Estimated by a model fitted to DFT

Calculations on a complex of an interstitial sodium atom and an aluminum atom occupying a hafnium lattice site in monoclinic HfO2 with estimated HSE06 hybrid DFT yield a binding energy (positive if they attract) (Al_Hf(-1) + Na_i(+1) → Al_Hf–Na_i(0)) of 1.06 eV.